Machine-learning estimates for known or invented materials (not first-principles results).

With ML-r2SCAN with HSE06 band edges, we obtain for a vacancy on the fluorine sublattice (VF) in Li10AlAu14F55 in C2/c (remark: further charges may be stable) a (-1/0) thermodynamic transition level above the valence band edge of 3.8 eV.

With ML-DD-RSH-CAM, we obtain for a chlorine-on-oxygen substitution (ClO) in Li2O2 in C2/m (remark: further charges may be stable) a (-1/0) thermodynamic transition level above the valence band edge of 4.5 eV.

With ML-HSE06, we obtain for a magnesium-on-scandium substitution (MgSc) in BaCuScTe2Se in Cmcm (remark: further charges may be stable) a (-1/0) thermodynamic transition level above the valence band edge of 0.0 eV.

Calculations on B on As's site in Rb3BAs2 in C2/c with ML-HSE06 (remark: further charges may be stable) yield a (-1/0) thermodynamic transition level above the valence band edge of 1.5 eV.